Estimates, from a fitted model

# ML-estimated elastic constant C44 [GPa]; ML-estimated microhardness [GPa]
Cu0.71Ru0.29 is 80, 2.71
Tb2Cu2Cd (P4/mbm, #127) is 26, 2.97
Ag0.96Pt0.04 is 45, 1.56
HClO3 is 6.1, 1.15
SeI6 (Im-3m, #229) is 8, 0.54
Rb2LiBiI6 (R-3m, #166) is 7.1, 0.60
Cs3CrClO4 is 8, 1.34
Nb3.02Si0.98 is 90, 9.9